ML-r²SCAN gives K3CuU3S8 (R-3m) an average electron effective mass of 3.5 m_e.

ML-r²SCAN predicts that BiBeO(PO4) (P21/c) has an average electron effective mass of 1.40 m_e.